Learned estimates of DFT results for materials that may not exist (not first-principles results).

When a (11$\bar{1}$)-oriented surface of Ca$_{2}$GdO$_{6}$Ta double perovskite (from the bulk band edges) is calculated with ML-DFT (r2SCAN), the ionisation energy is 5.67 eV.